Surrogate-model predictions

crystal  system  theory  remark  result
polar orthorhombic HfO2  substitutional Mg on the Hf site with one Co atom in an interstitial position as its nearest neighbour  estimated HSE06  shallow levels aren't counted  transition level above valence band (+3/+1) 0.63 eV
hexagonal GaN  first-neighbour pair formed by the Cd_Ga substitutional defect and the Y_Ga substitutional defect  ML-estimated HSE06  shallow levels aren't counted  0/-1 ionization level above the VBM 0.5 eV